Surrogate-model predictions

| formula | space group | case | theory | remark | result |
|---|---|---|---|---|---|
| wurtzite BeO | - | chlorine in place of one oxygen atom next to a Be_i interstitial | ML-predicted HSE06 | - | energy lowering upon pairing, Cl_O(+1) + Be_i(0) → Cl_O–Be_i(+1) 0.92 eV |
| wurtzite GaN | - | 1NN complex of Zn on the Ga sublattice with Hf occupying one Ga site | ML-predicted HSE06 | - | binding energy (positive if they attract) (between neutral defects) 3.43 eV |
| hexagonal BN | - | Ga on B's site next to Mo on B's site | ML-estimated HSE06 | - | binding energy when E_F lies at the valence band's top 0.28 eV |
| bixbyite In2O3 | - | In-site W with an adjacent In vacancy [-3] | surrogate r2SCAN | - | migration barrier 2.7 eV |
| wurtzite ZnO | P63mc | magnesium on the zinc site next to zirconium on the zinc site | ML-HSE06 | - | association energy for Mg_Zn(0) + Zr_Zn(+2) → Mg_Zn–Zr_Zn(+2) 0.02 eV |
| 2H-MoS2 | - | Cu on Mo's site next to Cu on Mo's site | ML-estimated HSE06 | - | binding energy, neutral complex from neutral partners 1 eV |
| α-Al2O3 | - | +1 state of P in interstitial configuration | estimated r2SCAN | - | migration barrier 1.94 eV |
| wurtzite AlN | - | Mg substituting for Al next to an extra, interstitial N atom | estimated HSE06 | shallow levels aren't counted | 0/-1 thermodynamic level (from VBM) 2.86 eV |
| tetragonal SrTiO3 | - | first-neighbour pair formed by substitutional Cl on the O site and the Be_Ti substitutional defect | ML-HSE06 | - | binding energy for E_F pinned at mid-gap 0.89 eV |
| c-Si | - | Au on Si's site next to Zn on Si's site | ML-HSE06 | shallow levels aren't counted | 0/-1 transition level relative to the CBM (downward) 0.76 eV |
| bulk 2H-WSe2 | - | carbon substituting for selenium next to a carbon atom occupying a selenium site | ML-estimated HSE06 | - | neutral-state association energy 1.04 eV |
| β-Ga2O3 | C2/m | C on Ga's site next to interstitial Be | estimated HSE06 | - | binding energy in the neutral charge state 2.23 eV |
| LiTaO3 | - | interstitial Na in the +1 charge state, rhombohedral | ML-predicted HSE06 | - | hopping barrier for long-range diffusion 1.29 eV |
| zinc-blende CdTe | - | Se on Te moving with a neighbouring V_Te in the 0 charge state | ML-estimated r2SCAN | - | kinetic barrier to long-range diffusion 1.64 eV |
| hexagonal La2O3 | - | 1NN complex of Ni at an interstitial site with substitutional W on the La site | surrogate HSE06 | - | binding energy (positive if they attract) (W_La(+1) + Ni_i(+1) → W_La–Ni_i(+2)) 0.73 eV |
| β-Si3N4 | - | As_N-V_N pair | ML-estimated HSE06 | shallow levels aren't counted | transition level for +3/+2 relative to the VBM 0.5 eV |
| HfZrO4 | Pc | P_Hf-Y_Zr complex, an ordered alloy | ML-predicted HSE06 | - | binding energy (positive if they attract) (P_Hf(+1) + Y_Zr(-1) → P_Hf–Y_Zr(0)) 0.52 eV |
| germanium | - | C on Ge's site next to Te on Ge's site | estimated HSE06 | - | binding energy at E_F = the valence band's top -0.21 eV |
| bixbyite Y2O3 | - | Pd interstitial carrying total charge +1 | ML-r2SCAN | - | migration energy 0.86 eV |
| TiO2 | P42/mnm | diffusing Mn interstitials with charge +2, rutile | ML-estimated r2SCAN | - | rate-limiting migration barrier 0.85 eV |
| diamond | - | Li on C's site next to interstitial Cu | ML-estimated HSE06 | - | binding energy (positive if they attract) (Li_C(-2) + Cu_i(+1) → Li_C–Cu_i(-1)) 4.91 eV |
| α-quartz SiO2 | - | complex of bromine at an oxygen site and a Cu_i interstitial | ML-estimated HSE06 | shallow levels aren't counted | E(+2/0) − E_VBM 4.03 eV |
| zinc-blende GaAs | - | Sr replacing a Ga atom next to a Sr_Ga substitution | ML-estimated HSE06 | - | binding energy (positive if they attract) (Sr_Ga(-1) + Sr_Ga(0) → Sr_Ga–Sr_Ga(-1)) 0.2 eV |
| rutile SnO2 | P42/mnm | Cu_Sn-Si_Sn pair | ML-predicted HSE06 | shallow levels aren't counted | ε(-2/-3) referenced to the valence band edge 2.36 eV |